Estimated by a model fitted to DFT

{"compound": "monoclinic HfO2", "system": "iron replacing a hafnium atom beside aluminum at a hafnium site", "method": "surrogate HSE06", "remark": "shallow levels aren't counted", "0/-1 level, VBM-referenced [eV]": 1.14}
{"compound": "theta-Al2O3", "space_group": "C2/m", "system": "W_Al-C_i pair", "method": "estimated HSE06", "binding energy, neutral complex from neutral partners [eV]": 1.89}